Approximate values: calculated results with some random noise added.

The impurity segregation energy (interface minus bulk Si0.75Ge0.25) for Na (interstitial) at the boundary between the Si0.75Ge0.25 layer and the underlying Si(001) (0.84×10¹⁴ per cm²) (remark: the alloy is an ordered stand-in), according to approximate DFT (r2SCAN), is about 0.0 eV.
What does approximate DFT (r2SCAN) give for the E_mig for 3D diffusion of migration of the Nb_{Ru}–V_{Ru} pair in hcp Ru? about 2.41 eV.
Approximate hybrid DFT (HSE06) binding energy E_b for neutral defects (positive if bound) for an arsenic–boron defect pair (As_{Si}–B_{Si}) in zinc-blende Si0.5Ge0.5 (an ordered alloy) (remark: As_Si–B_Si(0) can rearrange into a lower defect; B_Si(-1) can rearrange into a lower defect): 1.5 eV.
The approximate r2SCAN with HSE06 band edges electron injection barrier for InGaP2 (110) contacted by V (remark: this method failed a lab check: a barrier's change between two contacts on one III–V crystal; this method failed a lab check: a barrier's change between two nitrides or other such compounds on Si or Ge) is about 0.87 eV.
For the conduction band lineup (SrHfO3 measured from LaInO3) of the LaInO3/SrHfO3 interface (substrate: SrHfO3(001)) (remark: this method failed a lab check: barrier for electrons), approximate dielectric-dependent hybrid+SOC yields about 0.94 eV.
Approximate hybrid DFT (HSE06) predicts the ΔE_m for migration in the (0 0 1) plane for interstitial argon (Ar_{i}) diffusion in ordered zinc-blende In0.5Ga0.5As (charge state 0) (remark: In r2SCAN, at the highest saddle, a mostly filled level lies 0.19 eV above the host's conduction edge, so with that method's gap the defect may not hold this charge there) to be about 0.66 eV.
If approximate hybrid DFT (HSE06) is used for Zn_Ge or Zn_Si at the Ge/Si(001) interface (1.69×10¹⁴ per cm²), the resulting interfacial segregation energy (Si bulk reference) is about -0.91 eV.
Going by approximate DFT (r2SCAN), the metastable (+/0) thermodynamic transition level above the valence band edge for a boron–gallium defect pair (B_{Mg}–Ga_{Mg}) in MgO (Fm-3m, No. 225) should be about 4.17 eV.
For aluminum-site gallium in theta-Al2O3 (remark: at or just beyond a band edge in HSE06), the (0/−) thermodynamic transition level above the valence band edge at the approximate hybrid DFT (HSE06) level of theory is about 6.68 eV.
The (0/−) thermodynamic transition level above the valence band edge that approximate PBE0 assigns to a nitrogen–sulfur defect pair (N_{O}–S_{O}) in α-quartz O2Si (P3_221, No. 154) is about 3.8 eV.
At the approximate DFT (r2SCAN) level, the migration energy along [0 1 0] for As migration by the interstitial mechanism in Ga2O3 (C2/m, β-phase, charge +3) is about 1.28 eV.
When a gallium–hydrogen defect pair (Ga_{Si}–H_{i}) in alpha-quartz O2Si is treated with approximate DFT (r2SCAN), the (+/0) thermodynamic transition level above the valence band edge is about -0.50 eV.
Approximate r2SCAN+rVV10 with HSE06 band edges valence band lineup (MgAl2S4 measured from phosphorene) for phosphorene on MgAl2S4 (remark: this method failed a lab check: barrier for holes): -0.28 eV.
The table lists the approximate HSE06+SOC conduction band lineup (InP measured from Zn0.0625Cd0.9375S) for the Zn0.0625Cd0.9375S/InP interface (substrate: InP(110)) (remark: this method failed a lab check: barrier for electrons) as 0.35 eV.
For a system consisting of N on O's site next to Sn on In's site in InGaZnO4 (P2/m, an ordered alloy), the approximate hybrid DFT (HSE06) metastable (4+/3+) thermodynamic transition level below the conduction band edge is about 2.05 eV.
For a sulfur–potassium defect pair (S_{O}–K_{i}) in α-quartz O2Si (remark: S_O–K_i(+1) is lower with its parts further apart; the host may rearrange around S_O–K_i(0)), we find the approximate hybrid DFT (HSE06) metastable (+/0) thermodynamic transition level below the conduction band edge to be 0.8 eV.
In the case of Amm2 BaTiO3(010) on Pnma MoO3(100), the valence band lineup (BaTiO3 measured from MoO3) from approximate r2SCAN+rVV10 with HSE06 band edges is 2.06 eV.
As for tellurium in ruthenium at 400 K, the GB segregation free energy with approximate DFT (r2SCAN) comes out at about -1.25 eV.
